These calculated values have been blurred a little, so none is exact

crystal, space group, case, method, remark, -6/-8 charge-state transition energy above the VBM [eV]
polar orthorhombic HfO2, Pca21, Al on Hf's site next to Ta on Hf's site, approximate HSE06, some electrons of Al_Hf–Ta_Hf(-6) may be the host's own; Al_Hf–Ta_Hf(-6) may not be converged; some electrons of Al_Hf–Ta_Hf(-8) may be the host's own; Al_Hf–Ta_Hf(-8) may not be converged, 5.85